formula	space group	functional	electronic dielectric constant
CaLaYAg2Te2Se3	P21/m	ML-DFT-r2SCAN	8